These calculated values have been blurred a little, so none is exact

| Crystal | Space group | System | Functional | Remark | Result |
|---|---|---|---|---|---|
| 4H-SiC | - | C–N defect pair (C_Si–N_i) | approximate HSE06 hybrid DFT | the host may rearrange around C_Si–N_i(+3); C_Si–N_i can rearrange into a lower defect; N_i can rearrange into a lower defect | binding energy (positive if they attract) (Fermi level at the valence band's top) 3.23 eV |
| zinc-blende ZnSe | - | Li–vacancy defect pair (LiZn–VZn) | approximate HSE06 hybrid DFT | Li_Zn–v_Zn can rearrange into a lower defect | binding energy (positive if they attract) (Li_Zn(-1) + v_Zn(-2) → Li_Zn–v_Zn(-3)) -0.58 eV |
| HfZrO4 | Pc | Y on Hf's site next to a vacancy of O, an ordered alloy | approximate HSE06 hybrid DFT | - | binding energy (positive if they attract) (Y_Hf(-1) + v_O(0) → Y_Hf–v_O(-1)) 0 eV |
| cubic Sc2O3 | Ia-3 | N on O's site next to Zr on Sc's site | approximate HSE06 hybrid DFT | - | binding energy (positive if they attract) (N_O(-1) + Zr_Sc(+1) → N_O–Zr_Sc(0)) 0.69 eV |
| InGaZnO4 | P2/m, no. 10 | Al–H defect pair (Al_Ga–H_i), ordered arrangement of the alloy atoms | approximate HSE06 hybrid DFT | - | binding energy (positive if they attract) (Al_Ga(0) + H_i(+1) → Al_Ga–H_i(+1)) 0.18 eV |
| diamond cubic Si | Fd-3m | Zn on Si's site next to interstitial Ni | approximate HSE06 hybrid DFT | - | binding energy (positive if they attract) (between neutral defects) 1.37 eV |
| hexagonal La2O3 | P-3m1 | N on O's site next to Si on La's site | approximate HSE06 hybrid DFT | - | binding energy (positive if they attract) (Fermi level at the conduction band's bottom) 0.19 eV |
| wurtzite BeO | - | B–B defect pair (BBe–BBe) | approximate HSE06 hybrid DFT | - | binding energy (positive if they attract) (B_Be(+1) + B_Be(+1) → B_Be–B_Be(+2)) -0.55 eV |
| tetragonal rutile SnO2 | - | F–Zn defect pair (FO–ZnSn) | approximate HSE06 hybrid DFT | - | binding energy (positive if they attract) (F_O(+1) + Zn_Sn(0) → F_O–Zn_Sn(+1)) 1.05 eV |
| wurtzite GaN | P63mc, no. 186 | Al–Ga defect pair (Al_Ga–Ga_i) | approximate HSE06 hybrid DFT | the host may rearrange around Al_Ga–Ga_i(+1) | binding energy (positive if they attract) (Al_Ga(0) + Ga_i(+1) → Al_Ga–Ga_i(+1)) -0.39 eV |
| β-Ga2O3 | C2/m, no. 12 | In–Mg defect pair (InGa–MgGa) | approximate HSE06 hybrid DFT | - | binding energy (positive if they attract) (In_Ga(0) + Mg_Ga(0) → In_Ga–Mg_Ga(0)) 0.37 eV |
| corundum (Al2O3) | - | Hf–N defect pair (HfAl–NO) | approximate HSE06 hybrid DFT | - | binding energy (positive if they attract) (Hf_Al(+1) + N_O(0) → Hf_Al–N_O(+1)) 0.15 eV |
| ZB GaAs | - | In–H defect pair (In_Ga–H_i) | approximate HSE06 hybrid DFT | - | binding energy (positive if they attract) (In_Ga(0) + H_i(-1) → In_Ga–H_i(-1)) 0.26 eV |
| CaF2 | Fm-3m, no. 225 | Na–vacancy defect pair (NaCa–VCa) | approximate HSE06 hybrid DFT | the host may rearrange around Na_Ca–v_Ca(-1); the host may rearrange around v_Ca(0) | binding energy (positive if they attract) (Na_Ca(-1) + v_Ca(0) → Na_Ca–v_Ca(-1)) 0.58 eV |
| C | Fd-3m | B on C's site next to a vacancy of C | approximate HSE06 hybrid DFT | B_C–v_C(-3) may not be converged | binding energy (positive if they attract) (B_C(-1) + v_C(-2) → B_C–v_C(-3)) -1.29 eV |
| m-HfO2 | - | In–Mg defect pair (InHf–MgHf) | approximate HSE06 hybrid DFT | the host may rearrange around In_Hf–Mg_Hf(+2); the host may rearrange around In_Hf(+1); the host may rearrange around Mg_Hf(+2) | binding energy (positive if they attract) (Fermi level at the host's own trapped hole's level) 0.54 eV |